ML estimates for materials that may not exist (not first-principles results).

- Ga₄SrY₅ in P4/mmm, tetragonal: ML-r²SCAN universal elastic anisotropy index 1.23
- La₄MgN in Cmcm, orthorhombic: ML-r2SCAN+rVV10 smallest principal plasma frequency 2.27 eV
- MgPt₁₂Zn₃ in P4/mmm, tetragonal: ML-r²SCAN −ε′/ε″ (633 nm) 0.29
- Hg₄MgS₃ in Pmn2₁, orthorhombic, V_{Hg}⁰ defect: ML-r2SCAN+rVV10 change in net magnetic moment per vacancy -0.001 Bohr magnetons